Machine-learning estimates, not calculations

Fm-3m ThGe(100) on P3121 IrGe4(10-11); estimated r2SCAN+rVV10; work of separation 2.2 J/m²
Pt(110) (Fm-3m)/LaAlO₃(01-12) (R-3c) junction; estimated r2SCAN+rVV10 (remark: this method failed a lab check: work of separation); work of separation 1.9 J/m²
Cu₂CdSnTe₄(001) (I-42m)/Ba₂CaWO₆(110) (I4/m) junction; estimated r2SCAN+rVV10; work of separation 1 J/m²
interface between CuPd(110) and VSi₂(0001); estimated r2SCAN+rVV10 (remark: this method has passed no lab check, and failed one on pairs that react); work of separation 3.9 J/m²
Pnnm FeSe2(001) on Pbam Ca2SnO4(010); estimated r2SCAN+rVV10; work of separation 1.3 J/m²
ThGe(100) (Fm-3m)/CoO(100) (Fm-3m) junction; estimated r2SCAN+rVV10 (remark: this method failed a lab check: work of separation); work of separation 1.3 J/m²
Fm-3m Co2MnSi(111) on Pm-3m ScAl3(111); estimated r2SCAN+rVV10; work of separation 3.7 J/m²
CoB(210) (Pnma)/PtIn₂(111) (Fm-3m) junction; estimated r2SCAN+rVV10; work of separation 2.1 J/m²
P-6m2 NbN(10-10) on Pmmn Cu3Al(021); estimated r2SCAN+rVV10; work of separation 2 J/m²
ZnSe₂(100) (Pa-3)/GdNbO₄(110) (C2/c) junction; estimated r2SCAN+rVV10; work of separation 0.4 J/m²
YbHg(110) (Pm-3m)/Ge₄As₂Te₇(0001) (R-3m) junction; estimated r2SCAN+rVV10 (remark: this method failed a lab check: work of separation); work of separation 1.3 J/m²
Be(0001) (P6₃/mmc)/ThN(100) (Fm-3m) junction; estimated r2SCAN+rVV10; work of separation 2.3 J/m²
VIr₃(110) (Pm-3m)/TmAu(110) (Pm-3m) junction; estimated r2SCAN+rVV10; work of separation 4 J/m²
NbIr(100) (P4/mmm)/ZrTe(11-20) (P-6m2) junction; estimated r2SCAN+rVV10; work of separation 3.2 J/m²
Os(0001) on LaOCl(001) (matlockite structure); estimated r2SCAN+rVV10 (remark: this method failed a lab check: a work of adhesion's change between two substrates); work of separation 0.7 J/m²
Ta₄AlC₃(0001) (P6₃/mmc)/Sr₂Si(010) (Pnma) junction; estimated r2SCAN+rVV10 (remark: this method failed a lab check: work of separation); work of separation 2.3 J/m²
Cr₃C(001) (Pnma)/Sr₂NBr(0001) (R-3m) junction; estimated r2SCAN+rVV10 (remark: this method failed a lab check: work of separation); work of separation 0.7 J/m²
CrO₂(101) (P4₂/mnm)/LiPd(10-10) (P-6m2) junction; estimated r2SCAN+rVV10; work of separation 2.3 J/m²
MgSb₂O₆(100) (P4₂/mnm)/AlTaO₄(010) (Pbcn) junction; estimated r2SCAN+rVV10; work of separation 1.2 J/m²
YCu₅(11-21) (P6/mmm)/CaCd₂Sb₂(01-11) (P-3m1) junction; estimated r2SCAN+rVV10 (remark: this method failed a lab check: work of separation); work of separation 1.6 J/m²
interface between In(101) and KTaO₃(110); estimated r2SCAN+rVV10 (remark: this method failed a lab check: a work of adhesion's change between two substrates); work of separation 0.6 J/m²
ZrW₂(110) (Fd-3m)/Pd₄S(110) (P-42₁c) junction; estimated r2SCAN+rVV10; work of separation 5.5 J/m²
Pm-3m ScAl3(100) on Cmce LaOS(201); estimated r2SCAN+rVV10 (remark: this method failed a lab check: work of separation); work of separation 1.9 J/m²
Pnma Ru2Si(010) on F-43m InAs(110); estimated r2SCAN+rVV10 (remark: this method failed a lab check: work of separation); work of separation 2.3 J/m²
MnIr(110) (P4/mmm)/Cu₂SnTe₃(101) (Imm2) junction; estimated r2SCAN+rVV10; work of separation 2.3 J/m²
YAg(110) (Pm-3m)/C(100) (Fd-3m) junction; estimated r2SCAN+rVV10 (remark: this method failed a lab check: work of separation); work of separation 3.1 J/m²
AlSb(110) (F-43m)/FeGa₃(101) (P4₂/mnm) junction; estimated r2SCAN+rVV10; work of separation 1.8 J/m²
ZrRh₃(110) (Pm-3m)/MoO₂(100) (P2₁/c) junction; estimated r2SCAN+rVV10; work of separation 2.3 J/m²
ZrGe(001) (Pnma)/Bi(0001) (R-3m) junction; estimated r2SCAN+rVV10; work of separation 0.9 J/m²
TiB(101) (Pnma)/Sm(0001) (P6₃/mmc) junction; estimated r2SCAN+rVV10; work of separation 3.1 J/m²
I41/amd Sn(100) on Ibam Ba2ZnBi2(011); estimated r2SCAN+rVV10 (remark: this method failed a lab check: work of separation); work of separation 0.9 J/m²
Ir(110) (Fm-3m)/Ir₃Ge₇(100) (Im-3m) junction; estimated r2SCAN+rVV10; work of separation 3.9 J/m²